Ca2Pd3In5 [Cmc21] by ML-r2SCAN → colour CIELAB (L*) 83
melt-quenched amorphous HfAlTiLaOxNy (Hf:Al:Ti:La = 57:24:14:5, O:N = 87:13) by ML-r²SCAN with HSE06's shift (remark: a learned potential made the glass; this method failed a lab check) → refractive index at 633 nm 2.15
MoO(SO4) [P-1] by ML-r2SCAN → vibrational free energy (50 K) 91 meV/atom
Hf7Zr7CdNi7Ru10 [Pmm2] by ML-r2SCAN → interband ε2 (0.75 eV) 43
BaMn2S3 [Cmcm] by ML-r²SCAN+rVV10 → elastic constant (C66) 23 GPa
C24H12F8Na2N6S2 [P-1] by ML-r²SCAN+rVV10 → estimated band gap with spin-orbit coupling 2.6 eV
RbZr14Si14N35 [P-3] by ML-r2SCAN → cohesive energy 6.5 eV/atom
Na2PuSe3 [C2/m] by ML-r²SCAN+rVV10 shifted to the HSE06 gap → estimated onset above band gap 0.16 eV